Neural-network predictions for possibly hypothetical materials.

MgAl2Ge2 (P-3m1) / ML-r2SCAN+rVV10 / plasma frequency 1.60 eV
Ba6CoPdIn2 (I4/mmm) / ML-r²SCAN / plasma frequency 2.07 eV
Y2Fe24Rh6C3O (P-4m2) / ML-r²SCAN / plasma frequency 2.46 eV
Ho6Ni2Bi (P4mm) / ML-r²SCAN / plasma frequency 1.85 eV
Mn2CoSi (F-43m) / ML-r²SCAN / plasma frequency 2.92 eV
Y2RhPtBi (P21/m) / ML-r²SCAN / plasma frequency 3.02 eV
Al7Co2Se2 (Imm2) / ML-r²SCAN / plasma frequency 2.74 eV
MgCo2P2 (I4/mmm) / ML-r²SCAN / plasma frequency 4.31 eV